Machine-learning estimates, not calculations

Crystal  Case  Method  Remark  Transition level below conduction band (+4/+2) [eV]
baddeleyite-type HfO2  C substituting for Hf in the first coordination shell of Se occupying one O site  ML-HSE06  shallow levels aren't counted  4.03